# Estimates from a network trained on simulations for real and hypothetical materials (not calculations)

Ti2Co3Ga (P6_3/mmc) by ML-r2SCAN meta-GGA -> total magnon bandwidth W_mag 732 meV
Li4Mn3In4Br6F13 (Immm) by ML-r²SCAN+U -> total magnon bandwidth W_mag 3.5 meV